Estimates, from a fitted model

Columns: ML-estimated refractive index; ML-estimated Debye temperature [K]; ML-estimated melting point [K]; ML-estimated modulus of compression [GPa]; ML-estimated formation enthalpy [eV/atom]
B2CaO6Pd = 2.10, 548, 1544, 127, -2.25
Cs2MgF4 = 1.47, 243, 978, 32.9, -3.38
Br2H8Mg2O12S3 = 1.58, 366, 646, 30.9, -1.49
CsLiO4Se = 1.55, 241, 904, 23.2, -1.67
CsEuO8S2 = 1.65, 274, 1014, 38.9, -2.26
Cl2H6HgN2 = 1.74, 211, 509, 21.7, -0.49
CuCr0.9Ba0.1O2 = 2.46, 436, 1856, 146, -1.78
Br5FeLi3 = 1.81, 196, 707, 20.7, -1.45
Fe3H12N2O16V4 = 1.96, 415, 831, 54, -1.44
Ca0.8Sr0.2F2 = 1.43, 468, 1532, 79, -4.24
F6NaNi2Ti = 1.65, 407, 1150, 68, -2.69
H12MgNa2O14Se2 = 1.51, 381, 589, 29.9, -1.28
NaO4ScZr = 1.94, 552, 2072, 124, -3.45
Li8SN2 = 2.19, 670, 1124, 50, -0.73
CaMgSe4Si [Pnma, No. 62] = 2.31, 264, 1292, 43.9, -1.33
Sr3Cr2(SiO4)3 = 1.84, 607, 2138, 146, -3.13
Ba1.96Sr0.04V2O7 = 1.86, 290, 1319, 43.9, -2.94
NaO6Pb2Sc = 2.22, 374, 1521, 122, -1.85
Bi3In2La3O12 = 2.24, 319, 1638, 104, -2.34
BrCsF4 = 1.48, 139, 438, 12.5, -1.71
MoNa3O7P = 1.66, 402, 1058, 48.0, -2.33
Cl6GeH8N2 = 1.64, 243, 410, 13.3, -0.74
Cs6Tb2Bi3Br21 = 1.95, 122, 949, 14.1, -1.62
In2Na2PbSe6 = 2.58, 153, 873, 22.3, -0.76